Crystal; Space group; Theory; Result
monoclinic LiZn2AlS4; Pc; ML-r2SCAN; hole mass 1.32 m_0
orthorhombic BiCa2O2(PO4); Pnma; ML-r2SCAN; hole mass 3.3 m_0
tetragonal NbTiCoO6; P42nm; ML-r2SCAN; hole mass 3.4 m_0
orthorhombic KCdBr3; Cmmm; ML-r2SCAN+rVV10; hole mass 1.90 m_0
monoclinic KNbTe2; Cm; ML-r2SCAN, averaged at 300 K, over all directions; avg. m_h* 1.39 m_0
tetragonal Sr3PbSe4; I4/mmm; ML-r2SCAN+rVV10; hole mass 0.255 m_0
monoclinic RbMnInCl4; P21/c; ML-r2SCAN+U+rVV10; hole mass 2.86 m_0
Mn3ZnBi2Sb2O12; P31m; ML-r2SCAN+U; hole mass 8.0 m_0